Surrogate-model predictions for real and hypothetical materials:

In2AlN3 (space group Cmc2_1, #36) | ML-DD-RSH-CAM with spin-orbit coupling | predicted band gap 2.4 eV
LaPt2SnSb (space group P4/nmm, #129) | ML-HSE06 | predicted band gap 0.0 eV
Na2AlBO4 (space group I-4, #82) | ML-G0W0 with spin-orbit coupling | predicted band gap 8.3 eV
ordered Mg0.75Hg0.25Sc2Se4 (space group R3m, #160) | ML-G0W0 with spin-orbit coupling | predicted band gap 2.0 eV
AmOCl (space group P4/nmm, #129) | ML-HSE06 | predicted band gap 2.5 eV
Tm2PtGe (space group P6_3/mmc, #194) | ML-HSE06 (remark: 4f levels left out) | predicted band gap 0.0 eV
BaPbBi4NiCeSi12O36 (space group P3, #143) | ML-G0W0 with spin-orbit coupling | predicted band gap 2.8 eV
Mn5SiP2 (space group Immm, #71) | ML-HSE06 | predicted band gap 0.0 eV